{"formula": "CdNb6O8", "sg": "#147", "xc": "ML-r2SCAN+rVV10", "electronic density of states at the Fermi level N(EF) [per eV per atom]": 0.180}
{"formula": "Ti2Pt15Ge3", "sg": "#166", "xc": "ML-r²SCAN", "electronic density of states at the Fermi level N(EF) [per eV per atom]": 0.407}
{"formula": "Zr2S", "sg": "#63", "xc": "ML-r²SCAN", "electronic density of states at the Fermi level N(EF) [per eV per atom]": 0.542}
{"formula": "Sr3Ti3Si8", "sg": "#166", "xc": "ML-r²SCAN", "electronic density of states at the Fermi level N(EF) [per eV per atom]": 0.369}